Rough figures, taken from calculations and perturbed at random

approximate HSE06 run on bixbyite In2O3, one N atom in place of a host O atom next to C at a site normally held by O (remark: C_O–N_O(+5) may not be converged) finished: energy of the +5/+3 transition above the valence band top = 1.59 eV
approximate HSE06 run on wurtzite GaN, Li on the Ga site finished: ε(+1/0) above the valence band maximum = 0.62 eV
approximate HSE06 run on SiGe, ordered as zinc blende (the real alloy is random), Sb on Si's site next to a vacancy of Si (remark: Sb_Si–v_Si(-1) can rearrange into a lower defect; Sb_Si–v_Si(-2) can rearrange into a lower defect; Sb_Si–v_Si can rearrange into a lower defect) finished: transition level above valence band (-1/-2) = 1.02 eV
approximate HSE06 run on polar orthorhombic HfO2, N on O's site next to a vacancy of O (remark: a level of N_O–v_O may be missing) finished: ε(+3/+1) − E_V = 1.87 eV